Properties predicted by machine learning for real and hypothetical materials

Within ML-r2SCAN, against HSE06's band edges, a tin-for-gallium substitution (Sn_Ga) in CuBe2GaS4 (No. 121) is found to have a deepest defect energy level (above the VBM or below the CBM, whichever is closer) of 1.3 eV.